Rough figures, taken from calculations and perturbed at random.

Evaluating the ε(0/2-) − E$_v$ for the complex formed by an aluminum substitutional on zirconium and a nitrogen substitutional on oxygen in baddeleyite (ZrO$_2$) (remark: the host may rearrange around Al_Zr–N_O(0)) with approximate PBE0 gives 3.0 eV.
Q: What is the approximate DFT-HSE06 ε(0/-) − E$_v$ for the complex formed by substitutional gold and interstitial vanadium in diamond cubic Si (Fd$\bar{3}$m)? A: about 0.65 eV.
Based on approximate DFT-r2SCAN, the ε(+/-) − E$_v$ for the complex formed by a nitrogen substitutional on oxygen and a vacancy on the oxygen sublattice in HfSiO$_4$ (I4$_1$/amd) is estimated at 2.66 eV.
When the complex formed by a strontium substitutional on hafnium and an yttrium substitutional on hafnium in ordered Hf$_{0.5}$Zr$_{0.5}$O$_2$ (Pc, ordered arrangement of the alloy atoms) is treated with approximate DFT-r2SCAN, the ε(-/3-) − E$_v$ is 0.6 eV.
Using approximate DFT-HSE06, we find that the ε(0/2-) − E$_v$ for a vacancy of La next to interstitial H in rhombohedral LaAlO3 (R-3c) (remark: the host may rearrange around v_La–H_i(0)) is 1.1 eV.
For a system consisting of the complex formed by a lanthanum substitutional on hafnium and a tantalum substitutional on hafnium in o-HfO$_2$ (Pca2$_1$), the approximate PBE0 ε(-/3-) − E$_v$ is 5.6 eV.
Within approximate DFT-r2SCAN, the ε(2+/+) − E$_v$ for the complex formed by substitutional nitrogen and substitutional sulfur in C (Fd$\bar{3}$m) comes to about 0.33 eV.
